Surrogate-model predictions

## R-3m PdCoO2(01-15) on P42/mnm MgF2(110)
ML-r²SCAN+rVV10 results
remark: this method failed a lab check: work of separation
work of separation: 0.66 J/m2

## Immm V3B4(001)/Im-3m Fe(110)
ML-r²SCAN+rVV10 results
work of separation: 5.09 J/m2